Estimates, from a fitted model

Columns: ML-estimated E_g [electron-volts]; ML-estimated enthalpy of formation [eV/atom]
As₀.₁₆InSb₀.₈₄ | 0.13 -0.16
InSb₀.₃₉P₀.₆₁ | 0.63 -0.25
CsGa₀.₉Al₀.₁Se₃ | 2.09 -0.95
Mn₂Sb₂O₂S₃ | 1.79 -1.02
Ba₃BiNb₃O₁₂ | 3.34 -2.92
Cu₂SnHgTe₃P | 0.70 -0.13
Mg₀.₉₇₅Zn₀.₀₂₅S | 5.33 -1.73
CrSi₀.₂Ge₀.₈Te₃ | 0.33 -0.28
Bi0.46Sb1.54Se2.47S0.53 | 1.01 -0.26
Li₂Pr₂SnS₆ | 2.23 -1.68
Li₆PS₅Br | 3.71 -1.28
Ca₂FeGeN | 0.53 -0.73
Ce₂Te₀.₈Mo₃.₂O₁₁ | 1.88 -2.57
Ge₀.₉₆Si₀.₀₄ | 0.76 -0.03
Bi0.96PbSb0.04BrO2 | 2.48 -1.26
Ca₂CrO₅ | 2.06 -2.66